Machine-learning estimates, not calculations

monoclinic ZrO2 (space group P21/c), Ga on Zr's site next to interstitial Li; ML-predicted HSE06; pair binding energy (Ga_{Zr}⁺¹ + Liᵢ⁺¹ ⇌ (Ga_{Zr}-Liᵢ)⁺², isolated defects minus complex): 0.47 eV
corundum Al₂O₃, V_{Al}-mediated Mn_{Al} diffusion, doubly negative; estimated r2SCAN; migration barrier: 2.64 eV
3C-SiC, diffusion of interstitial molybdenum, triply positive; ML-predicted r2SCAN; migration barrier: 2.56 eV
C (space group Fd3̄m, #227), complex formed by vanadium at an interstitial site and potassium at an interstitial site; ML-estimated HSE06; pair binding energy (neutral defects, isolated defects minus complex): 3.09 eV
InGaZnO₄ (space group P2/m, #10), magnesium-iron pair (Mg_{Ga}–Fe_{Ga}), an ordered alloy; surrogate HSE06; pair binding energy (Fe_{Ga}⁰ + Mg_{Ga}⁻¹ ⇌ (Fe_{Ga}-Mg_{Ga})⁻¹, isolated defects minus complex): 0.05 eV
polar orthorhombic HfO₂, V_{O}-mediated N_{O} diffusion, singly negative; surrogate HSE06; migration barrier: 3.04 eV
Si2N2O (space group Cmc21), Re on Si's site next to a vacancy of Si; surrogate HSE06; pair binding energy (Re_{Si}⁺¹ + V_{Si}⁻¹ ⇌ (Re_{Si}-V_{Si})⁰, isolated defects minus complex): 2.9 eV
wurtzite AlN (space group P63mc), Ta on Al's site next to a vacancy of Al; ML-predicted HSE06 (remark: shallow levels aren't counted); Ec − ε(0/-1): 3.57 eV
ordered Hf₀.₅Zr₀.₅O₂ (space group Pc, #7), magnesium-indium pair (Mg_{Zr}–In_{Zr}), an ordered alloy; ML-predicted HSE06; pair binding energy (In_{Zr}⁻¹ + Mg_{Zr}⁺¹ ⇌ (In_{Zr}-Mg_{Zr})⁰, isolated defects minus complex): 0.91 eV
hexagonal GaN, beryllium-tellurium pair (Beᵢ–Te_{N}); estimated HSE06; pair binding energy (Te_{N}⁺¹ + Beᵢ⁺² ⇌ (Te_{N}-Beᵢ)⁺³, isolated defects minus complex): -0.86 eV
zinc-blende GaAs (space group F-43m), Ta on Ga's site next to Te on As's site; ML-estimated HSE06 (remark: shallow levels aren't counted); ε(+2/+1) − Ev: 0.4 eV
h-BN (space group P6₃/mmc, #194), hafnium-hafnium pair (Hf_{B}–Hf_{B}); ML-estimated HSE06 (remark: shallow levels aren't counted); ε(-1/-2) − Ev: 5.35 eV